Estimated by a model fitted to DFT

Q: What does ML-r2SCAN+rVV10 give for Pmmn RuB2(100) on Pnma BiF3(010) (remark: this method failed a lab check: work of separation)?
A: The interfacial work of separation is 1.08 J m-2.

Q: What does ML-r2SCAN+rVV10 give for CuAu (101)/C49-structured HfSi2 (101) (remark: this method has passed no lab check, and failed one on pairs that react)?
A: The interfacial work of separation is 2.54 J m-2.

Q: What does ML-r2SCAN+rVV10 give for CuZn (110)/C40-structured VSi2 (0001) (remark: this method has passed no lab check, and failed one on pairs that react)?
A: The interfacial work of separation is 2.83 J m-2.

Q: What does ML-r2SCAN+rVV10 give for Fe (110)/S-terminated 211 MAX-structured Ti2SC (0001) (remark: this method has passed no lab check, and failed one on pairs that react)?
A: The interfacial work of separation is 2.55 J m-2.